Surrogate-model predictions for materials that may not exist

Q: What does ML-r2SCAN, quasi-harmonic to first order give for Rh4Ga3 (space group I4/mmm, tetragonal)?
A: The r2SCAN-calculated average linear thermal expansivity at room temperature is 10 ×10⁻⁶ K⁻¹.

Q: What does ML-r²SCAN give for Ti15Zn4In8 (space group Pnma)?
A: The αV/3 at room temperature is 11 ×10⁻⁶ K⁻¹.

Task: estimate the ML-r2SCAN, quasi-harmonic to first order result for Mg3Au4Sn (space group Im-3m, cubic).
Answer: r2SCAN-calculated average linear thermal expansivity at room temperature 22 ×10⁻⁶ K⁻¹

Q: What does ML-r2SCAN, quasi-harmonic to first order give for TiNiZn (space group Cmcm, orthorhombic)?
A: The r2SCAN-calculated average linear thermal expansivity at room temperature is 12 ×10⁻⁶ K⁻¹.

Q: What does ML-r2SCAN, quasi-harmonic to first order give for CsGa3H5I2O6F7 (space group I-4)?
A: The r2SCAN-calculated average linear thermal expansivity at room temperature is 21 ×10⁻⁶ K⁻¹.

Q: What does ML-r2SCAN+rVV10, quasi-harmonic to first order give for Ag2Sc3SbSe4 (space group R-3m, rhombohedral)?
A: The r2SCAN-calculated average linear thermal expansivity at room temperature is 16 ×10⁻⁶ K⁻¹.

Task: estimate the ML-r2SCAN, quasi-harmonic to first order result for KRbNaInF6 (space group P-1, triclinic).
Answer: r2SCAN-calculated average linear thermal expansivity at room temperature 27 ×10⁻⁶ K⁻¹

Task: estimate the ML-r²SCAN result for silver gallium disulfide (space group I-42d, tetragonal).
Answer: αV/3 at room temperature 7 ×10⁻⁶ K⁻¹

Q: What does ML-r2SCAN+rVV10, quasi-harmonic to first order give for magnesium gallium sulfide (space group I-4, tetragonal)?
A: The r2SCAN-calculated average linear thermal expansivity at room temperature is 7 ×10⁻⁶ K⁻¹.

Q: What does ML-r²SCAN give for BiInO3 (space group Pna21)?
A: The αV/3 at room temperature is 9 ×10⁻⁶ K⁻¹.

Task: estimate the ML-r2SCAN, quasi-harmonic to first order result for Ta2WS6 (space group I-4m2, tetragonal).
Answer: r2SCAN-calculated average linear thermal expansivity at room temperature 9 ×10⁻⁶ K⁻¹

Q: What does ML-r2SCAN, quasi-harmonic to first order give for ordered Hg0.625Zn0.375S (space group I-4m2, tetragonal)?
A: The r2SCAN-calculated average linear thermal expansivity at room temperature is 6 ×10⁻⁶ K⁻¹.

Task: estimate the ML-r2SCAN, quasi-harmonic to first order result for stannite-type Cu2MnGeSe4.
Answer: r2SCAN-calculated average linear thermal expansivity at room temperature 9 ×10⁻⁶ K⁻¹

Q: What does ML-r2SCAN, quasi-harmonic to first order give for YCu2As2 (space group I4/mmm, tetragonal)?
A: The r2SCAN-calculated average linear thermal expansivity at room temperature is 18 ×10⁻⁶ K⁻¹.

Q: What does ML-r2SCAN+rVV10, quasi-harmonic to first order give for MgZn2Te3 (space group Cc, monoclinic)?
A: The r2SCAN-calculated average linear thermal expansivity at room temperature is 7 ×10⁻⁶ K⁻¹.

Task: estimate the ML-r2SCAN, quasi-harmonic to first order result for NaLi6ZnO6 (space group P1, triclinic).
Answer: r2SCAN-calculated average linear thermal expansivity at room temperature 19 ×10⁻⁶ K⁻¹